Task: estimate the ML-r2SCAN result for amorphous Hf73Sc20Ni7 oxynitride with 50% N (remark: a learned potential made the glass).
Answer: static relative permittivity 24.5

Q: What does ML-r2SCAN give for amorphous Hf48Ti32Al20 oxide (remark: a learned potential made the glass)?
A: The static relative permittivity is 19.5.

Q: What does ML-r2SCAN give for melt-quenched amorphous 37.4Al2O3-56.1SiO2-6.5La2O3 (mol%) (remark: a learned potential made the glass)?
A: The static relative permittivity is 7.8.

Task: estimate the ML-r2SCAN result for melt-quenched amorphous 91P2O5·9La2O3 (remark: a learned potential made the glass).
Answer: static relative permittivity 5.98

Q: What does ML-r2SCAN give for melt-quenched amorphous 50.8In2O3-33.3ZnO-15.8Al2O3 (mol%) (remark: a learned potential made the glass)?
A: The static relative permittivity is 14.2.

Task: estimate the ML-r2SCAN result for amorphous Si63La26Co11 oxide (remark: a learned potential made the glass).
Answer: static relative permittivity 9.4

Q: What does ML-r2SCAN give for melt-quenched amorphous 32.1Ga2O3-57.1GeO2-10.7Sc2O3 (mol%) (remark: a learned potential made the glass)?
A: The static relative permittivity is 10.8.

Q: What does ML-r2SCAN give for melt-quenched amorphous 66.7TiO2-11.1La2O3-16.4GeO2-5.8Ta2O5 (mol%) (remark: a learned potential made the glass)?
A: The static relative permittivity is 23.1.

Task: estimate the ML-r2SCAN result for amorphous Zr54Nb30Hf16 oxide (remark: a learned potential made the glass).
Answer: static relative permittivity 23.0

Q: What does ML-r2SCAN give for melt-quenched amorphous 59SiO2·34ZrO2·7TiO2 (remark: a learned potential made the glass)?
A: The static relative permittivity is 8.3.

Q: What does ML-r2SCAN give for amorphous Cu61Si39 oxide (remark: a learned potential made the glass)?
A: The static relative permittivity is 8.0.

Task: estimate the ML-r2SCAN result for melt-quenched amorphous Ge15Sb27Se58 (remark: a learned potential made the glass).
Answer: static relative permittivity 19.6

Task: estimate the ML-r2SCAN result for melt-quenched amorphous Si0.5Y0.5O0.462N0.858 (remark: a learned potential made the glass).
Answer: static relative permittivity 15.3

Q: What does ML-r2SCAN give for amorphous Hf90La8Sc2 oxide (remark: a learned potential made the glass)?
A: The static relative permittivity is 19.7.

Q: What does ML-r2SCAN give for melt-quenched amorphous 86.9Ta2O5·13.1WO3 (remark: a learned potential made the glass)?
A: The static relative permittivity is 19.0.

Task: estimate the ML-r2SCAN result for melt-quenched amorphous 47.3Ta2O5-25Bi2O3-21.4TiO2-6.2Nb2O5 (mol%) (remark: a learned potential made the glass).
Answer: static relative permittivity 23.8

Q: What does ML-r2SCAN give for melt-quenched amorphous 64ZrO2·36SiO2 (remark: a learned potential made the glass)?
A: The static relative permittivity is 14.2.

Task: estimate the ML-r2SCAN result for melt-quenched amorphous Si0.72Al0.28O1.029N0.554 (remark: a learned potential made the glass).
Answer: static relative permittivity 6.61

Task: estimate the ML-r2SCAN result for melt-quenched amorphous 57In2O3·21Ga2O3·22Y2O3 (remark: a learned potential made the glass).
Answer: static relative permittivity 15.9

Task: estimate the ML-r2SCAN result for melt-quenched amorphous 83SiO2·17MgO (remark: a learned potential made the glass).
Answer: static relative permittivity 4.66

Task: estimate the ML-r2SCAN result for melt-quenched amorphous Si0.67B0.23Zr0.1O0.343N1.028 (remark: a learned potential made the glass).
Answer: static relative permittivity 8.5

Task: estimate the ML-r2SCAN result for melt-quenched amorphous Ge29Si17Se54 (remark: a learned potential made the glass).
Answer: static relative permittivity 12.6

Task: estimate the ML-r2SCAN result for amorphous H52C22Si19O7 at 2.470 g/cm³ (remark: a learned potential made the glass).
Answer: static relative permittivity 6.44

Q: What does ML-r2SCAN give for melt-quenched amorphous 68.4WO3-31.6Al2O3 (mol%) (remark: a learned potential made the glass)?
A: The static relative permittivity is 7.9.

Task: estimate the ML-r2SCAN result for melt-quenched amorphous Si0.9P0.1O1.248N0.535 (remark: a learned potential made the glass).
Answer: static relative permittivity 5.07

Task: estimate the ML-r2SCAN result for melt-quenched amorphous Si57N43 (2.627 g/cm3) (remark: a learned potential made the glass).
Answer: static relative permittivity 11.1

Task: estimate the ML-r2SCAN result for amorphous B69Li31 oxide (remark: a learned potential made the glass).
Answer: static relative permittivity 5.22

Q: What does ML-r2SCAN give for melt-quenched amorphous Si0.92Nb0.08O1.336N0.469 (remark: a learned potential made the glass)?
A: The static relative permittivity is 5.76.

Task: estimate the ML-r2SCAN result for melt-quenched amorphous 54HfO2·46SnO2 (remark: a learned potential made the glass).
Answer: static relative permittivity 16.7

Q: What does ML-r2SCAN give for melt-quenched amorphous 67In2O3·33Bi2O3 (remark: a learned potential made the glass)?
A: The static relative permittivity is 20.0.

Q: What does ML-r2SCAN give for amorphous Hf₃₃.₆Sr₄.₁O₄₄.₂N₁₈.₁ (remark: a learned potential made the glass)?
A: The static relative permittivity is 20.9.

Task: estimate the ML-r2SCAN result for melt-quenched amorphous 89.6ZnO·4.2Y2O3·6.2WO3 (remark: a learned potential made the glass).
Answer: static relative permittivity 14.3